Estimates from a network trained on simulations:

GeSn (12.5% Sn)–SiGe (25% Ge) heterointerface (substrate: Ge0.9375Sn0.0625(001))
functional: ML-HSE06+SOC
remark: this method failed a lab check
VBO (Ge0.875Sn0.125 relative to Si0.75Ge0.25): 0.51 eV